Estimated by a model fitted to DFT

With surrogate HSE06, we obtain for an interstitial Mn atom paired with a single Re atom replacing Ga at nearest-neighbour distance in β-Ga2O3 (C2/m) a Fermi-level-dependent binding energy at the conduction band's bottom of 0.59 eV.
With ML-estimated HSE06, we obtain for W migration by the interstitial mechanism in HfSiO4 (I41/amd) (zircon-type, charge +4) a migration barrier of 1.23 eV.
With estimated HSE06, we obtain for a Nb_Al substitution beside C in place of one N atom in wurtzite AlN a pair binding energy at total charge 0 of 1.17 eV.
With estimated HSE06, we obtain for substitutional Pt on the Si site and a single Au atom replacing Si on neighbouring sites in diamond cubic Si (remark: shallow levels aren't counted) an energy of the -1/-2 transition above the valence band top of 1.04 eV.
With estimated r2SCAN, we obtain for interstitial Cr in the +1 charge state in GeO2 (α-quartz) an activation energy for migration of 0.29 eV.
Calculations on the Ga-on-O substitution with Ag on the Al sublattice as its nearest neighbour in α-Al2O3 with ML-predicted HSE06 (remark: shallow levels aren't counted) yield a ε(-3/-4) referenced to the valence band edge of 6.88 eV.
With surrogate HSE06, we obtain for Na on Zr's site next to interstitial H in monoclinic ZrO2 (P21/c) (remark: shallow levels aren't counted) a 0/-2 transition level relative to the CBM (downward) of 3.77 eV.
With estimated HSE06, we obtain for Cl on As's site next to interstitial Be in zinc-blende GaAs (F-43m) (remark: shallow levels aren't counted) a transition level above valence band (+2/0) of 0.96 eV.
With ML-HSE06, we obtain for Cd at a Si site next to a Sn_Si substitution in 4H-SiC (P63mc) a binding energy with pair and constituents neutral of -0.04 eV.
Calculations on Cd on Hf's site next to interstitial Hf in ferroelectric orthorhombic HfO2 with surrogate HSE06 (remark: shallow levels aren't counted) yield a -3/-4 ionization level above the VBM of 5.59 eV.
With ML-estimated HSE06, we obtain for interstitial C next to interstitial Ni in zinc-blende SiGe (F-43m) (an ordered alloy) a binding energy of the -1 complex of 0.85 eV.
With ML-HSE06, we obtain for the O_C-Zn_C pair in diamond (C) a pair binding energy (O_C(+1) + Zn_C(0) → O_C–Zn_C(+1)) of 4.57 eV.
Calculations on W_In–V_In pair with charge 0 in InP (F-43m) (zinc-blende) with ML-predicted r2SCAN yield a kinetic barrier to long-range diffusion of 2.18 eV.
Calculations on Co on Ge's site next to O on Ge's site in germanium with surrogate HSE06 yield a pair binding energy (Co_Ge(0) + O_Ge(+1) → Co_Ge–O_Ge(+1)) of 1.26 eV.
With ML-estimated HSE06, we obtain for a complex of the C_Ga substitutional defect and Te on the N sublattice at nearest-neighbour separation in hexagonal GaN (remark: shallow levels aren't counted) a transition level for +2/+1 relative to the VBM of 2.7 eV.
Calculations on the first-neighbour pair formed by one Cl atom in place of a host O atom and In occupying one Sn site in α-SnO (P4/nmm) with ML-HSE06 yield a complex binding energy for total charge 0 of 0.36 eV.